{"formula": "LaPdNiH4", "sg": "P-42_1m, no. 113", "xc": "ML-r2SCAN", "predicted bandgap energy [eV]": 0.0}